Machine-learning estimates, not calculations

wurtzite ZnO [P63mc], one O atom in an interstitial position and one H atom in an interstitial position on neighbouring sites by ML-predicted HSE06 -> binding energy with the Fermi level at the conduction band's bottom 0.31 eV
beta-Si3N4, C_N-C_N complex by ML-estimated HSE06 (remark: shallow levels aren't counted) -> +1/0 thermodynamic level (from VBM) 1 eV
4H-SiC, nearest-neighbor pair of Ti in place of one C atom and substitutional Cl on the C sublattice by ML-predicted HSE06 -> binding energy of the +2 complex 0.55 eV
zinc-blende InP, extra, interstitial Na atom beside a Mo atom occupying an In site by estimated HSE06 -> fixed-charge binding energy (q = +3) -0.57 eV
β-Ga2O3, I_O-Mg_Ga pair by ML-HSE06 -> binding energy of the complex formed via I_O(+2) + Mg_Ga(0) → I_O–Mg_Ga(+2) 1.44 eV
θ-Al2O3, nearest-neighbor pair of interstitial N and Be at an Al site by surrogate HSE06 -> stabilization energy of the pair in Be_Al(-1) + N_i(+1) → Be_Al–N_i(0) 1.46 eV
monoclinic HfO2, P-on-Hf substitution directly beside substitutional S on the O site by ML-predicted HSE06 (remark: shallow levels aren't counted) -> ε(+5/+3) − E_V 1.58 eV
wurtzite GaN, Cu_i interstitial beside tungsten substituting for gallium by surrogate HSE06 (remark: shallow levels aren't counted) -> E(+2/+1) − E_VBM 2.22 eV
diamond, platinum in place of one carbon atom beside boron at a carbon site by ML-estimated HSE06 (remark: shallow levels aren't counted) -> CBM-referenced depth of ε(+1/0) 3.77 eV
α-CaF2, 1NN complex of one H atom in an interstitial position with Sc occupying one Ca site by ML-predicted HSE06 -> binding energy associated with Sc_Ca(-1) + H_i(-1) → Sc_Ca–H_i(-2) -0.29 eV
monoclinic ZrO2, N substituting for O adjacent to the W-on-Zr substitution by estimated HSE06 -> E_B (neutral) 2.73 eV
MgO [Fm-3m], Sn-on-Mg substitution directly beside Li at a site normally held by Mg by ML-HSE06 -> pair binding energy (Li_Mg(-1) + Sn_Mg(0) → Li_Mg–Sn_Mg(-1)) 0.18 eV
InGaZnO4 [P2/m], Ga monovacancy in the first coordination shell of a vacant Ga site, an ordered alloy by surrogate HSE06 -> fixed-charge binding energy for v_Ga(-3) + v_Ga(-2) → v_Ga–v_Ga(-5) -1.28 eV
HfZrO4 [Pc], first-neighbour pair formed by Na substituting for Zr and W on the Hf sublattice, an ordered alloy by ML-HSE06 -> binding energy of the complex formed via Na_Zr(-3) + W_Hf(0) → Na_Zr–W_Hf(-3) 0.18 eV
tetragonal SrTiO3 [I4/mcm], complex of substitutional Zn on the Sr site and Ga on the O sublattice at nearest-neighbour separation by ML-estimated HSE06 (remark: shallow levels aren't counted) -> +5/+3 level relative to the VBM 1.71 eV
sphalerite ZnSe, Hf_Zn-S_Se pair by surrogate HSE06 -> stabilization energy of the pair in Hf_Zn(+2) + S_Se(0) → Hf_Zn–S_Se(+2) 0.07 eV